Estimates, from a fitted model

Columns: ML-estimated static dielectric constant; ML-estimated fundamental gap [eV]; ML-estimated shear modulus [gigapascals]; ML-estimated Young's modulus [GPa]; ML-estimated high-frequency dielectric constant
Cr2Os4O11 = 17.8 0.50 96 252 12.2
LaSr3Sb3O12 = 14.8 4.26 68 175 3.65
H6B4O9 = 4.44 7.63 16.7 39.7 2.30
Ca2SrWO6 (P21/c) = 18.8 3.59 63 161 3.93
ZrS1.94O0.06 (P4_32_12, No. 96) = 23.0 1.96 27.5 69 8.0
SrSnGe3O9 (P-6c2) = 8.5 4.66 42.0 113 2.92
Ge2SN2 = 8.6 3.13 51 124 4.79
NiFeO3 = 15.7 1.64 80 216 6.7
DyC4O9F = 5.9 6.53 22.5 57 2.52
Ba2Mg0.86Zn0.14WO6 = 18.9 3.66 77 193 4.15
Ba1.6Ca0.4HoNbCe0.018O6.036 = 39.6 3.79 80 200 4.39
Ho0.8Dy0.2Br3 = 7.3 4.84 9.5 24.3 3.50
ErSbO4 = 13.3 4.27 71 181 3.79
ZrTbSbO6 = 17.6 4.16 78 202 3.88
CoMnIn2O6 (P2_1/c, No. 14) = 19.0 1.39 70 182 5.8
AgV3Ti2O12 = 20.9 2.02 38.8 105 5.1